Estimates from a network trained on simulations for possibly hypothetical materials

ClZr2Mn9 (space group P3m1) by ML-r2SCAN meta-GGA → figure of merit ρ0λ 56.0 ×10⁻¹⁶ Ω m²
monoclinic intermetallic Zr3CoIn (space group P21/m, no. 11) by ML-r2SCAN meta-GGA → figure of merit ρ0λ 27.7 ×10⁻¹⁶ Ω m²
tetragonal intermetallic V4Ru5Ga (space group P4/mmm, no. 123) by ML-r2SCAN meta-GGA → figure of merit ρ0λ 11.6 ×10⁻¹⁶ Ω m²
rhombohedral intermetallic Yb3Pt4 (space group R-3, no. 148) by ML-r2SCAN meta-GGA → figure of merit ρ0λ 29.9 ×10⁻¹⁶ Ω m²